Estimates from a network trained on simulations for materials that may not exist (not first-principles results).

With ML-DFT (r2SCAN), we obtain for Nb5V2Ti (I4/mmm) a predicted energy band gap of 0.00 eV.
With ML-r2SCAN+rVV10 with HSE06 band edges, we obtain for a P4/mmm MnPd (101)/P63mc AlN (0001)B stack, lattice match 2 (remark: this method failed a lab check) an n-type Schottky barrier height of 2.68 eV.
Calculations on Zr0.64Sc0.23Si0.13OxNy glass (N/(N+O) = 0.06) with ML-r2SCAN+rVV10 (remark: a learned potential made the glass) yield a per-atom formation energy of -3.47 eV per atom.
Calculations on Na (110) deposited on brookite-structured TiO2 (001) with ML-r2SCAN+rVV10 (remark: this method failed a lab check) yield an interfacial cleavage energy of 1.25 J m⁻².